A fitted model's guesses for possibly hypothetical materials (not first-principles results).

Calculations on a neutral S vacancy in Na3LiK4Mo2S8 (space group P-1) (S-rich) with ML-r2SCANh yield a formation energy of 3.6 eV.
Calculations on a neutral O vacancy in Cd2NdNbO6 (space group Pc) (O-rich) with ML-HSE06 hybrid DFT yield a formation energy of 4.4 eV.
Calculations on a neutral vacant S site in Ba2PbTiS6 (barium lead titanium sulfide) (space group Fm-3m) (S-rich regime) with ML-r2SCAN meta-GGA yield a formation energy of 0.2 eV.
Calculations on a neutral vacant Ir site in MgIrPdGa intermetallic (space group Pmmm) (Ir-rich regime) with ML-r2SCAN meta-GGA yield a formation energy of 0.8 eV.
Calculations on a neutral vacant N site in K2Li(SCN)3 (space group Pna21) (N-rich regime) with ML-r2SCAN meta-GGA yield a formation energy of 3.2 eV.
With ML-r2SCAN meta-GGA, we obtain for a neutral Cs vacancy in CsMgZn3P3 (space group Pmm2) (Cs-rich) a formation energy of 2.5 eV.
Calculations on a neutral vacant Se site in Ba3Hg3Ge2Se12 (space group Pmn21) (Se-rich regime) with ML-r2SCAN+rVV10 yield a formation energy of 0.7 eV.
Calculations on a neutral Nd vacancy in Nd2CrO6 (space group P321) (Nd-rich) with ML-r2SCAN meta-GGA yield a formation energy of 12.6 eV.